Output of a DFT surrogate for real and hypothetical materials

CuInS₂(110)/SrTiO₃(110) interface by ML-r2SCAN+rVV10 with HSE06 band edges → valence offset (film less substrate) 2.26 eV